Estimated by a model fitted to DFT

Within ML-HSE06, tellurium in place of one oxygen atom beside niobium at a hafnium site in monoclinic HfO2 is found to have a defect-pair binding energy for Nb_Hf(+1) + Te_O(0) → Nb_Hf–Te_O(+1) of 0.55 eV.